# Predictions of a model fitted to DFT for possibly hypothetical materials

ML-RPBE run on Ba3Ca3In4P8(110) surface (#15) finished: RPBE adsorption energy of H = 0.1 eV
an ML model of the study of adsorption in HSE06+D4 (starting from r2SCAN's structures) run on RbCaPS4(201) surface (#11) finished: energy change on chlorine adsorption using the HSE06 hybrid functional with Grimme's D4 dispersion = 0.2 eV
ML-DFT-r2SCAN run on Ti2AlSi (P63/mmc), (0001) surface finished: E_ad of H using r²SCAN = -1.5 eV
an ML model of the study of adsorption in HSE06+D4 (starting from r2SCAN's structures) run on Fe2Mn5(20-3) surface (#12) finished: energy change on oxygen adsorption using the HSE06 hybrid functional with Grimme's D4 dispersion = -1.5 eV
ML-RPBE run on Sc2La2C3 (C2/m), (31-1) surface finished: RPBE adsorption energy of O = -2.3 eV
ML-DFT-r2SCAN run on Chevrel-phase ErMo6Se8(11-20) surface finished: E_ad of H using r²SCAN = 0.3 eV
an ML model of the study of adsorption in HSE06 (starting from r2SCAN's structures) run on CaSc2Au3(001) surface (#123) finished: H adsorption energy (HSE06) = -0.4 eV
ML-RPBE run on C8H7NO2(100) surface (#4) finished: RPBE adsorption energy of C = 4.6 eV
an ML model of the study of adsorption in HSE06+D4 (starting from r2SCAN+rVV10's structures) run on RbTa6Se8(0001) surface (#147) finished: HSE06-D4 adsorption energy of CO = -2.1 eV
an ML model of the study of adsorption in HSE06 (starting from r2SCAN's structures) run on MgSc3Ti6Ga2S16(102) surface (#121) finished: H adsorption energy (HSE06) = -0.3 eV
ML-DFT-r2SCAN run on Sc2Zn6Ga3Cu(11-1) surface (#6) finished: adsorption energy of NH3 calculated with the r²SCAN functional = -1.1 eV
an ML model of the study of adsorption in HSE06 (starting from r2SCAN's structures) run on Ga2TeSe2 (I41md), (110) surface finished: C adsorption energy (HSE06) = 4.4 eV
ML-DFT-r2SCAN run on AlZr2(131) surface (#63) finished: E_ad of O using r²SCAN = -3.5 eV
an ML model of the study of adsorption in HSE06+D4 (starting from r2SCAN's structures) run on ScTi5NbN7(02-21) surface (#160) finished: HSE06-D4 adsorption energy of CO = -1.5 eV
ML-RPBE run on MnAs (manganese monoarsenide) (#191), (0001) face finished: RPBE adsorption energy of H = -0.3 eV
ML-DFT-r2SCAN run on GaPdFe2(001) surface (#59) finished: E_ad of O using r²SCAN = 0.0 eV